ML estimates (not first-principles results)

compound	space group	system	theory	remark	result
calcium oxide	Fm-3m	Li dopant on a Ca site, optimal growth conditions for forming the defect	ML-r2SCAN with HSE06 band edges	further charges may be stable	formation energy with the Fermi level at midgap -0.11 eV
Ca5 Mg1 Te6	C2/m	Cu dopant on a Mg site	ML-r2SCAN+rVV10 with HSE06 band edges	further charges may be stable	(0/1+) thermodynamic transition level above the valence band edge 0.13 eV
O12 Pb4 Ti3 V1	I4mm	-	ML-DFT-r2SCAN	without LO-TO splitting	highest-frequency Γ mode without LO–TO splitting 853 1/cm
Ag3 Mn1 O8 P2	P-1	-	ML-DFT-HSE06	-	high-frequency dielectric constant 3.80
Bi1 Fe3 O6(111) surface	Pm	from the bulk band edges	ML-r2SCAN+U	-	IP 6.18 eV
La2 Ru5 Sn9(105) surface	I4/mmm	-	ML-DFT-r2SCAN	-	workfunction 4.00 eV
Ni(001) on top of ZrC(001)	-	-	ML-r2SCAN+rVV10	this method failed a lab check	ideal work of separation 3.31 J m⁻²
Ga3 In1 Se4	C2/m	-	ML-DFT-r2SCAN	-	predicted band gap E_g 1.50 eV
a-Ga31.5Ta6.9O55.4N6.2	-	-	an ML model of a learned potential	-	volumetric mass density 5.07 g/cc
Hf4 La1 O24 Sc4 Sr7	P1	-	ML-DFT-r2SCAN	-	K_0 152 GPa
Ca2 Ga2 Rh1	C2/m	-	ML-DFT-r2SCAN	-	shear modulus 25.5 GPa
Ag2 O3 W1	P2_12_12_1	interstitial Ag	ML-r2SCAN with HSE06 band edges	further charges may be stable	(0/1+) thermodynamic transition level above the valence band edge 1.21 eV